ML estimates (not simulated directly)

Compound; Space group; Functional; Resistivity–mean free path product along the worst axis [×10⁻¹⁶ Ω m²]
Se2RhPt3Au4; P-4m2; ML-r2SCAN meta-GGA; 32.8
hexagonal AgIn₂Al; P6₃/mmc, No. 194; ML-r2SCAN meta-GGA; 11.4
orthorhombic Mn₂GaAg₃AsRu; Amm2, No. 38; ML-r2SCAN meta-GGA; 43.3
orthorhombic La₂InZn₃; Fmmm, No. 69; ML-r2SCAN meta-GGA; 25.4
Ho2V3Ge4; P21/c; ML-r2SCAN meta-GGA; 47.6
tetragonal Mg₅Cd₅Os₄Pd₂Rh₄; P4/mmm, No. 123; ML-r2SCAN meta-GGA; 31.1
rhombohedral RhPt₂Pd; R3̄m, No. 166; ML-r2SCAN meta-GGA; 7.9
monoclinic Ti₄Cu₃Ga₂; C2/m, No. 12; ML-r2SCAN meta-GGA; 42.6
orthorhombic Ba₃In₁₂P₄Pt₂Au₉; Immm, No. 71; ML-r2SCAN meta-GGA; 55
orthorhombic LaRhC₂; Amm2, No. 38; ML-r2SCAN meta-GGA; 100
trigonal Sr₁₀Al₆Ga₉Rh₅; P3̄m1, No. 164; ML-r2SCAN meta-GGA; 62
rhombohedral Ta₂V₂Mo₃; R3̄m, No. 166; ML-r2SCAN meta-GGA; 9.0